Learned estimates of DFT results for materials that may not exist (not first-principles results).

YNb2Si2 (space group I4/mmm) | ML-r²SCAN | incompressibility: 139 GPa
Ca3MgGa3 (space group Cmcm) | ML-r²SCAN | incompressibility: 41.1 GPa
Sr3CrSe5 (space group P63/mcm) | ML-r²SCAN | incompressibility: 46.1 GPa
SrNiGe2 (space group Cmcm) | ML-r²SCAN | incompressibility: 78 GPa
GaGe2TaO8 (space group Imm2) | ML-r²SCAN | incompressibility: 242 GPa
Y2Zn16Si (space group R3m) | ML-r²SCAN | incompressibility: 96 GPa
K9Na2Nb15Ag4O45 (space group P-1) | ML-r²SCAN | incompressibility: 88 GPa
Ca4(HfN2)N2 (space group Pnma) | ML-r²SCAN | incompressibility: 89 GPa